Estimates for ideal, clean interfaces

monoclinic gallium oxide (100) with a trinickel phosphide (110) overlayer; ML-r2SCAN+rVV10 (remark: this method failed a lab check: work of separation); ideal work of separation (W_sep): 1.06 J m-2
P63/m Sr3GaN3(0001) on R-3m SrUO4(01-12); ML-r2SCAN+rVV10; ideal work of separation (W_sep): 1.32 J m-2